Machine-learning estimates for known or invented materials:

## AgLiLu2Te2Se2 [C2]
ML-DD-r2SCANH with spin-orbit coupling results
estimated E_g: 1.9 eV

## V3Al2Sc9RhAs9O48 [P1, no. 1]
ML-HSE results
estimated E_g: 2.8 eV

## Sr5Sb3O12F [P63/m, no. 176]
ML-HSE results
estimated E_g: 4.8 eV

## Ge3PtO6 [R3, no. 146]
ML-HSE results
estimated E_g: 2.4 eV

## PHSF2 [P21/c, no. 14]
ML-HSE results
estimated E_g: 5.6 eV

## K9Ba3IrOs3O16 [P3]
ML-HSE results
estimated E_g: 1.6 eV

## Er2Mo2C3 [C2/m]
ML-HSE results
remark: 4f levels left out
estimated E_g: 0.0 eV

## V12Bi15CaO48 [P1, no. 1]
ML-HSE results
estimated E_g: 2.1 eV

## MoTa4S10 [Cm, no. 8]
ML-HSE results
estimated E_g: 0.0 eV

## C6H4B2Cl6As2S [C2/c, no. 15]
ML-HSE results
estimated E_g: 3.3 eV

## Mg3YBr9 [P31m, no. 157]
ML-HSE results
estimated E_g: 5.0 eV

## InPaBr6 [C2/m]
ML-HSE results
estimated E_g: 2.2 eV

## YCa2SrTe4 [P2/m, no. 10]
ML-HSE results
estimated E_g: 0.0 eV

## DyPO4·H2O [P-1, no. 2]
ML-GW (G0W0 from r2SCAN) results
remark: 4f levels left out
estimated E_g: 9.0 eV

## AgNa2RbO2 [I4/mmm, no. 139]
ML-HSE results
estimated E_g: 3.1 eV

## FeTl2I2F2 [C2/m, no. 12]
ML-HSE results
estimated E_g: 2.9 eV

## BaTe2O4 [Pmm2, no. 25]
ML-HSE results
estimated E_g: 1.3 eV

## lanthanum tungsten nitride [Ama2, no. 40]
ML-HSE results
estimated E_g: 1.9 eV

## CdZrV2O8 [I-4m2]
ML-HSE results
estimated E_g: 4.0 eV

## ZnAlF6 [R-3]
ML-HSE results
estimated E_g: 0.0 eV

## ScSrGeBO6 [P21/c, no. 14]
ML-HSE results
estimated E_g: 6.2 eV

## Ca8Sr3BaBr24 [P21/m, no. 11]
ML-HSE results
estimated E_g: 5.6 eV

## Hf3CrSe8 [R-3m, no. 166]
ML-HSE results
estimated E_g: 0.0 eV

## La6Tl3P2Pt [Imm2]
ML-HSE results
estimated E_g: 0.0 eV

## Pd2NbTaB2 [C2221, no. 20]
ML-HSE results
estimated E_g: 0.0 eV

## La3PuB4O12 [C2, no. 5]
ML-HSE results
estimated E_g: 3.6 eV

## yttrium metaborate [Pbcn, no. 60]
ML-DD-RSH-CAM results
estimated E_g: 9.6 eV

## KMnGeF5 [C2/c]
ML-HSE results
estimated E_g: 4.9 eV

## CaBa2GeO6 [Fm-3m, no. 225]
ML-HSE results
estimated E_g: 0.2 eV

## Rh2Cu4CoSe8 [C2/c, no. 15]
ML-HSE results
estimated E_g: 0.0 eV

## Ni2TiSc2Ge2O12 [P-3, no. 147]
ML-HSE results
estimated E_g: 2.0 eV

## Sc7Al8InTe21O3 [P3m1]
ML-HSE results
estimated E_g: 1.0 eV